Surrogate-model predictions

surrogate r2SCAN+rVV10 gives a cubic titanium nickel tin (100)/trigonal tellurium(10-10) stack a work of separation W_sep of 1.86 J/m^2.

surrogate r2SCAN+rVV10 gives a tetragonal indium(001)/hexagonal ThNi2(10-10) stack a work of separation W_sep of 3.14 J/m^2.

surrogate r2SCAN+rVV10 gives I4/mmm MoSi2(001) on Pnma TiB(210) a work of separation W_sep of 4.3 J/m^2.

surrogate r2SCAN+rVV10 gives R-3m Sb(0001) on P21/m Ir4Si5(10-1) a work of separation W_sep of 1.04 J/m^2.

surrogate r2SCAN+rVV10 gives a cubic FeCo(110)/tetragonal Sr3Ti2O7(001) stack (remark: this method failed a lab check: work of separation) a work of separation W_sep of 0.86 J/m^2.

surrogate r2SCAN+rVV10 gives a hexagonal tungsten carbide (10-11)/tetragonal tantalum arsenide (103) stack a work of separation W_sep of 2.92 J/m^2.

surrogate r2SCAN+rVV10 gives a cubic gold(110)/cubic ScPt3(111) stack a work of separation W_sep of 2.84 J/m^2.

surrogate r2SCAN+rVV10 predicts that a tetragonal NbIr(110)/cubic radium fluoride (111) stack (remark: this method failed a lab check: work of separation) has a work of separation W_sep of 1.16 J/m^2.